Surrogate-model predictions

ML-estimated HSE06 run on SiC (space group P63mc), Ni migration by the interstitial mechanism, 4H, charge +2 finished: migration barrier = 2.33 eV